Machine-learning estimates for known or invented materials (not calculations).

ML-r2SCAN+rVV10 predicts that cubic SiC2N4(110)/cubic Mo(110) (remark: this method failed a lab check) has a work of separation of 1.7 J m⁻².
ML-r2SCAN+rVV10 predicts that rhombohedral ZnPtF6(01-12)/hexagonal Pm(0001) (remark: this method failed a lab check) has a work of separation of 5.7 J m⁻².
ML-r2SCAN+rVV10 gives Pnma Cs2S(100) on Fd-3m LuRh2(100), fit 4 (remark: this method failed a lab check) a work of separation of 1.1 J m⁻².
ML-r2SCAN+rVV10 gives cubic LuNiSb(110)/tetragonal Hf2Si(211) (remark: this method failed a lab check) a work of separation of 2.9 J m⁻².
ML-r2SCAN+rVV10 gives hexagonal Hf(10-11)/cubic SiGe(110) (remark: this method failed a lab check) a work of separation of 3.5 J m⁻².
ML-r2SCAN+rVV10 gives orthorhombic ScGe(010)/tetragonal ZrO2(101) (remark: this method failed a lab check) a work of separation of 1.4 J m⁻².
ML-r2SCAN+rVV10 gives orthorhombic NiSb2(110)/tetragonal MgSiAs2(100) (remark: this method failed a lab check) a work of separation of 1.2 J m⁻².
ML-r2SCAN+rVV10 gives orthorhombic SrBi2Ta2O9(100)/tetragonal CaWO4(001), lattice match 2 (remark: this method failed a lab check) a work of separation of 1.3 J m⁻².